{"compound": "cobalt monosilicide/6H-SiC(0001) metal-semiconductor junction", "method": "ML-r2SCAN with HSE06 band edges", "remark": "this method failed a lab check", "Schottky barrier height for electrons [eV]": 1.09}
{"compound": "Hf2Ga3/silicon(110) metal-semiconductor junction, with Li segregation", "method": "ML-r2SCAN with HSE06 band edges", "remark": "this method failed a lab check", "Schottky barrier height for electrons [eV]": 0.34}